Predictions of a model fitted to DFT for known or invented materials:

Calculations on a Mo substitutional on vanadium in CaFeO5V (C2/c, monoclinic) with ML-r2SCAN with HSE06 band edges (remark: further charges may be stable) yield a (+1/0) charge transition level above the VBM of 2.9 eV.
With ML-DFT-r2SCAN, we obtain for a neutral Se vacancy in Sc6CSe3 (P21/m) (Se-rich) a formation enthalpy of 4.3 eV.
Calculations on In0.0625Ga0.9375As0.8125Sb0.1875/GaP on GaAs(001) with ML-HSE06 with spin–orbit coupling (remark: this method failed a lab check) yield a conduction-band edge of GaP above that of In0.0625Ga0.9375As0.8125Sb0.1875 of 0.1 eV.
With ML-DFT-r2SCAN, we obtain for Y3Co2Si3 (Cmcm) an enthalpy of formation of -0.7 eV per atom.
Calculations on single-layer GeS contacted by ZrSiS with ML-r2SCAN+rVV10 with HSE06 band edges (remark: this method failed a lab check) yield an electron Schottky barrier of 1.6 eV.
Calculations on the (101) surface of Ga2Si (Pmna, orthorhombic) with an ML model of the study of adsorption in HSE06+D4 (starting from r2SCAN's structures) yield an adsorption energy E_ads of CO calculated using HSE06 with the D4 dispersion correction of -0.5 eV.
Calculations on Tl4SnTe2Se (I4/mcm) with ML-r2SCAN+rVV10 yield an enthalpy of formation of -0.4 eV per atom.
Calculations on Cd5Se4Te (I-4m2, tetragonal) with ML-DFT-r2SCAN yield an ε_elec from r2SCAN of 6.8.